Rough figures, taken from calculations and perturbed at random

* gallium mononitride, Si(Ga)-Ca(Ga) complex: approximate HSE binding energy (positive if they attract) (Ca_Ga(-1) + Si_Ga(+1) → Ca_Ga–Si_Ga(0)) 0.46 eV
* α-Al2O3 (R-3c), Hf on Al's site next to Zn on Al's site: approximate HSE binding energy (positive if they attract) (Hf_Al(+1) + Zn_Al(0) → Hf_Al–Zn_Al(+1)) -0.14 eV
* m-zirconium(IV) oxide, V(O)-Sr(Zr) complex: approximate HSE (remark: at or just beyond a band edge in HSE06) transition level above valence band (-2/-3) 5.18 eV
* HfO2 (P21/c), Ti migration by the vacancy mechanism, monoclinic, on Hf's site, paired with a vacancy of Hf, charge -4: approximate r²SCAN migration barrier (along [0 0 1]) 2.63 eV
* hexagonal lanthanum sesquioxide (P-3m1, #164), V(O)-N(O) complex: approximate HSE (remark: N_O–v_O(+7) has rearranged away from the named sites; N_O–v_O(+7) may not be converged; the host may rearrange around N_O(+5); N_O(+5) may not be converged; a level of N_O–v_O may be missing) binding energy (positive if they attract) (N_O(+5) + v_O(+2) → N_O–v_O(+7)) -0.9 eV
* hexagonal boron nitride, Cl diffusing interstitially, charge state -1: approximate r²SCAN migration barrier (within the (0 0 1) plane) 0.36 eV
* 4H-carborundum, P(Si)-Cl(C) complex: approximate HSE binding energy (positive if they attract) (Cl_C(-1) + P_Si(+1) → Cl_C–P_Si(0)) 1.78 eV
* bulk 2H-moly disulfide, Zr diffusing interstitially, charge state 0: approximate HSE (remark: In r2SCAN a form with the displaced host atom further from the guest, or the host further rearranged, lies up to 0.3 eV below the lowest compact form) migration barrier (within the (0 0 1) plane) 0.54 eV
* indium monophosphide, Si(In)-S(P) complex: approximate HSE transition level above valence band (+2/+1) 2.09 eV
* ordered zincblende GaInAs2, diffusion of As-site N via As vacancies, charge state +1: approximate r²SCAN migration barrier (along [1 0 0]) 2.64 eV
* zirconium(IV) silicate (I41/amd, #141), N(O)-N(O) complex: approximate HSE transition level above valence band (+1/0) 2.31 eV
* rhombohedral lithium metatantalate, Au diffusing interstitially, charge state +1: approximate HSE (remark: The r2SCAN search in 80 sites also met a path whose top is at only about 1.3 eV) migration barrier (within the (0 0 1) plane) 1.18 eV
* aluminium arsenide, C(As)-C(As) complex: approximate HSE binding energy (positive if they attract) (C_As(-1) + C_As(-1) → C_As–C_As(-2)) -0.87 eV
* fluorite-type calcium difluoride, B diffusing interstitially, charge state -1, unpaired electrons: 2: approximate HSE migration barrier (in all three dimensions) 0.84 eV
* elemental silicon, Pt(Si)-B(Si) complex: approximate HSE transition level below conduction band (+1/0) 0.87 eV
* germanium, P(Ge)-P(Ge) complex: approximate HSE binding energy (positive if they attract) (Fermi level at mid-gap) -0.41 eV
* gallium monophosphide, Mg(Ga)-Cd(Ga) complex: approximate HSE binding energy (positive if they attract) (Cd_Ga(-1) + Mg_Ga(-1) → Cd_Ga–Mg_Ga(-2)) -0.65 eV
* hafnium zirconate (Pc, #7), Ti(Hf)-La(Zr) complex, ordered alloy: approximate HSE binding energy (positive if they attract) (Fermi level at mid-gap) 0.16 eV
* Sc2O3 (Ia-3), As migration by the interstitial mechanism, bixbyite, charge -1: approximate r²SCAN migration barrier (in all three dimensions) 0.89 eV
* magnesium monoxide, V(Mg)-Ti(Mg) complex: approximate HSE binding energy (positive if they attract) (Fermi level at the conduction band's bottom) 0.2 eV
* Ga2O3 (C2/m), Ta migration by the interstitial mechanism, β-phase, charge +5: approximate HSE (remark: In r2SCAN a form with the displaced host atom further from the guest, or the host further rearranged, lies up to 0.3 eV below the lowest compact form; The r2SCAN search in 240 sites also met a path whose top is at only about 1.6 eV) migration barrier (along [0 1 0]) 1.71 eV
* bixbyite diindium trioxide, Sn(In)-C(O) complex: approximate HSE transition level above valence band (+2/0) 2.15 eV
* wurtzite ZnO (P63mc), Li on Zn's site next to a vacancy of Zn: approximate HSE transition level above valence band (-2/-3) 1.95 eV
* α-quartz silicon(IV) oxide, Mg(Si)-C(O) complex: approximate HSE (remark: C_O–Mg_Si(+1) may not be converged) binding energy (positive if they attract) (C_O(+2) + Mg_Si(-1) → C_O–Mg_Si(+1)) 7.55 eV
* tetragonal rutile tin(IV) oxide, Nb(Sn)-Al(Sn) complex: approximate HSE transition level above valence band (+1/0) 0.33 eV
* wurtzite beryllium monoxide, H(i)-B(Be) complex: approximate HSE binding energy (positive if they attract) (B_Be(+1) + H_i(-1) → B_Be–H_i(0)) 1.39 eV
* bulk 2H-tungsten(IV) sulfide, Br diffusing interstitially, charge state -1: approximate r²SCAN (remark: r2SCAN's barrier changed by -0.40 eV from the smaller supercell to the larger, so it may not be converged in the cell's size) migration barrier (within the (0 0 1) plane) 1.47 eV
* garnet Y3Al5O12, diffusion of O-site C via O vacancies, charge state 0: approximate HSE migration barrier (in all three dimensions) 2.65 eV
* rocksalt titanium(IV) carbide, diffusion of Ti-site Re via Ti vacancies: approximate r²SCAN (remark: The search reached its limit of time before it had tried every likely hop, so a lower path is likelier than usual; The C atoms round a vacancy of Ti can bond to each other in many ways, of which a search meets only some) migration barrier (in all three dimensions) 4.83 eV
* gallium monoarsenide, O(As)-B(Ga) complex: approximate HSE transition level above valence band (+1/-1) 0.6 eV
* rhombohedral perovskite lanthanum aluminium oxide, V(O)-Ca(La) complex: approximate HSE binding energy (positive if they attract) (Fermi level at the conduction band's bottom) -0.11 eV
* tetragonal strontium titanium trioxide, Nb(Ti)-Mg(Ti) complex: approximate HSE (remark: sensitive to the host's soft mode; the perfect host can distort, which the reference lacks; the host may rearrange around Mg_Ti–Nb_Ti(+1); the host may rearrange around Mg_Ti(0)) binding energy (positive if they attract) (Mg_Ti(0) + Nb_Ti(+1) → Mg_Ti–Nb_Ti(+1)) -0.34 eV